{"compound": "Ni2IrS4", "space_group": "Imma", "method": "ML-HSE", "estimated band gap Eg [eV]": 0.0}
{"compound": "Zr5W2O16", "space_group": "C2/m, no. 12", "method": "ML-HSE", "estimated band gap Eg [eV]": 3.9}
{"compound": "RaGeF6", "space_group": "R-3, no. 148", "method": "ML-DD-r2SCANH with spin-orbit coupling", "estimated band gap Eg [eV]": 11.3}
{"compound": "NaAlSiS4", "space_group": "P2_13, no. 198", "method": "ML-DD-RSH-CAM", "estimated band gap Eg [eV]": 5.8}
{"compound": "InI3", "space_group": "C2/m, no. 12", "method": "ML-HSE", "estimated band gap Eg [eV]": 2.5}
{"compound": "Al3Re3GeAu3", "space_group": "P1, no. 1", "method": "ML-HSE", "estimated band gap Eg [eV]": 0.0}
{"compound": "Gd2AlO3N", "space_group": "I4mm", "method": "ML-HSE", "estimated band gap Eg [eV]": 2.3}
{"compound": "Ba7EuZr2Mn6O24", "space_group": "R3m, no. 160", "method": "ML-HSEsol", "estimated band gap Eg [eV]": 2.5}
{"compound": "In2SiS", "space_group": "I-42d, no. 122", "method": "ML-HSE", "estimated band gap Eg [eV]": 1.3}
{"compound": "TaIrGe", "space_group": "F-43m, no. 216", "method": "ML-DD-RSH-CAM with spin-orbit coupling", "estimated band gap Eg [eV]": 1.3}
{"compound": "Ag8SeCl6", "space_group": "R-3, no. 148", "method": "ML-HSE", "estimated band gap Eg [eV]": 1.7}
{"compound": "Ca6Mn2AlGaSe14", "space_group": "P-1", "method": "ML-HSE", "estimated band gap Eg [eV]": 0.2}
{"compound": "Ca2La4Ni3N6", "space_group": "Immm, no. 71", "method": "ML-HSE", "estimated band gap Eg [eV]": 0.0}
{"compound": "La2NiN2", "space_group": "I4/mmm, no. 139", "method": "ML-HSE", "estimated band gap Eg [eV]": 0.0}
{"compound": "Dy3Sc2Ga3O12", "space_group": "I41/acd", "method": "ML-HSE", "remark": "4f levels left out", "estimated band gap Eg [eV]": 5.5}
{"compound": "Gd2O2(CO3)", "space_group": "C2/c, no. 15", "method": "ML-HSE", "estimated band gap Eg [eV]": 6.0}